{"formula": "GeBTe3PO14", "sg": "Pna2_1, no. 33", "xc": "ML-DFT-r2SCAN", "vib. free energy (50 K) [meV atom⁻¹]": 86.6}
{"formula": "Cu2ZnTiLi3S", "sg": "Cm, no. 8", "xc": "ML-DFT-r2SCAN", "vib. free energy (50 K) [meV atom⁻¹]": 43.4}
{"formula": "ordered Al2.5Ga0.5Co3CuPd3", "sg": "Cmmm, no. 65", "xc": "ML-DFT-r2SCAN", "vib. free energy (50 K) [meV atom⁻¹]": 36.5}
{"formula": "Y2Cr24Ge3B9", "sg": "I-4, no. 82", "xc": "ML-DFT-r2SCAN", "vib. free energy (50 K) [meV atom⁻¹]": 56.0}
{"formula": "Ti3SnN2", "sg": "P63/mmc", "xc": "ML-DFT-r2SCAN", "vib. free energy (50 K) [meV atom⁻¹]": 58.6}
{"formula": "Ti6Ga7Al16", "sg": "Fm-3m", "xc": "ML-DFT-r2SCAN", "vib. free energy (50 K) [meV atom⁻¹]": 41.6}
{"formula": "CuGaO2", "sg": "R-3m, no. 166", "xc": "ML-DFT-r2SCAN", "vib. free energy (50 K) [meV atom⁻¹]": 65.2}
{"formula": "Zr2Ta4NbB8Mo", "sg": "Pmm2, no. 25", "xc": "ML-DFT-r2SCAN", "vib. free energy (50 K) [meV atom⁻¹]": 70.8}
{"formula": "BaSrTa2O7", "sg": "Immm, no. 71", "xc": "ML-DFT-r2SCAN", "vib. free energy (50 K) [meV atom⁻¹]": 59.5}
{"formula": "Lu2Ge2O7", "sg": "P21/c", "xc": "ML-DFT-r2SCAN", "vib. free energy (50 K) [meV atom⁻¹]": 69.3}
{"formula": "Sn4Pb6Se6S9", "sg": "R-3, no. 148", "xc": "ML-r2SCAN+rVV10", "vib. free energy (50 K) [meV atom⁻¹]": 23.8}
{"formula": "ErCu3O2(BrO3)2Cl", "sg": "Pmmn, no. 59", "xc": "ML-DFT-r2SCAN", "vib. free energy (50 K) [meV atom⁻¹]": 59.4}
{"formula": "SrBiO(BO3)", "sg": "C2/m, no. 12", "xc": "ML-DFT-r2SCAN", "vib. free energy (50 K) [meV atom⁻¹]": 75.8}
{"formula": "SrMg3(P2O7)2", "sg": "P2_1/c, no. 14", "xc": "ML-DFT-r2SCAN", "vib. free energy (50 K) [meV atom⁻¹]": 94.3}
{"formula": "YTiGa", "sg": "Pnma, no. 62", "xc": "ML-DFT-r2SCAN", "vib. free energy (50 K) [meV atom⁻¹]": 28.2}
{"formula": "Y2Zr6O15", "sg": "Amm2, no. 38", "xc": "ML-DFT-r2SCAN", "vib. free energy (50 K) [meV atom⁻¹]": 66.4}